Machine-learning estimates, not calculations

R-3m PtTe(0001) on I4/mmm Ba2ZrS4(001)
functional: surrogate r²SCAN+rVV10
remark: this method failed a lab check: work of separation
interfacial work of separation: 0.44 J m-2